Estimates, from a fitted model

# ML-estimated Debye temperature [K]; ML-estimated melting point [K]; ML-estimated heat of formation [eV per atom]; ML-estimated polycrystalline Young's modulus [gigapascals]; ML-estimated thermal conductivity [W/m·K]
Hf2CoC: 350 2241 -0.67 224 19.9
Mo5P0.56B2.44 (I4/mcm): 510 2436 -0.39 378 23.7
Nb0.7Hf0.3FeO: 430 1908 -1.58 249 8.6
Zr(WS4)2 (P2_13): 220 1303 -0.79 39.3 2.50
Lu2Te3: 180 1809 -1.47 58 1.87
Nb4BNi: 450 2067 -0.35 289 17.8
GdGeTe3 (R-3): 170 1160 -0.83 39.8 1.19
Fe0.87Al0.13: 430 1535 -0.09 186 30.2
Sr2ZnTe0.68W0.32O6: 390 1764 -2.45 141 1.97
NdGa4Ge2Au: 250 940 -0.43 91 13.8
AlP2C2: 390 899 0.17 67 10.3
Ta0.95W0.05Se2: 200 1653 -0.88 71 5.2
V0.74Nb1.26SC (P6_3/mmc): 500 2222 -0.90 276 19.4
SmBIr3: 270 2134 -0.64 212 15.1
Li2Ho4CdGe4: 310 1659 -0.77 125 1.93
Tl2.93Pt1.07: 140 784 -0.13 52 17.3
O15P2: 240 271 -0.59 19.0 3.32
Xe0.98Zn0.02: 66 168 -0.60 4.15 2.14
Zr0.27Ta0.73: 200 2429 -0.03 103 18.3
EuSn3Rh: 200 1225 -0.67 73 12.4
YCuSb2: 220 1385 -0.71 71 22.8
W3Si: 440 2767 -0.13 413 35.0
Pr3Bi4Pd3: 180 1440 -0.94 76 2.49
CeGa3: 280 1455 -0.59 115 15.5
CdCuGe: 270 749 0.00 88 51
TcFS: 330 1191 -1.29 103 4.35
ZrScBr4: 180 1049 -1.72 35.7 1.70
NaGdN2: 370 1454 -0.87 126 5.6
Ti0.8172V0.0908Nb0.2Al0.892: 500 1723 -0.39 184 12.4
SiPRu: 530 1674 -0.62 289 13.4
CaAs2: 290 1290 -0.77 70 2.04
LaFe2Ga2: 280 1346 -0.36 100 8.7